Estimated by a model fitted to DFT

{"formula": "orthorhombic SiSe₂ (100)/rhombohedral RbLuO₂ (0001)", "xc": "ML-predicted r2SCAN+rVV10", "work of separation [J/m²]": 0.17}
{"formula": "hexagonal V₂AlC (0001)/cubic KMgF₃ (110)", "xc": "ML-predicted r2SCAN+rVV10", "remark": "this method failed a lab check: work of separation", "work of separation [J/m²]": 0.87}
{"formula": "P212121 BaGeO3(001) on F-43m BAs(110)", "xc": "ML-predicted r2SCAN+rVV10", "work of separation [J/m²]": 0.73}
{"formula": "cubic BN (100)/orthorhombic GeS (001)", "xc": "ML-predicted r2SCAN+rVV10", "work of separation [J/m²]": 1.97}
{"formula": "orthorhombic PtF₄ (110)/tetragonal TeO₂ (110)", "xc": "ML-predicted r2SCAN+rVV10", "work of separation [J/m²]": 0.97}
{"formula": "hexagonal Ta₄AlC₃ (0001)/hexagonal Hf₅Si₃ (101̄0)", "xc": "ML-predicted r2SCAN+rVV10", "work of separation [J/m²]": 4.62}
{"formula": "Im-3m V(110) on Amm2 BaTiO3(100)", "xc": "ML-predicted r2SCAN+rVV10", "remark": "this method failed a lab check: work of separation", "work of separation [J/m²]": 3.25}
{"formula": "cubic YMg (110)/rhombohedral MgB₉N (0001)", "xc": "ML-predicted r2SCAN+rVV10", "remark": "this method failed a lab check: work of separation", "work of separation [J/m²]": 2.04}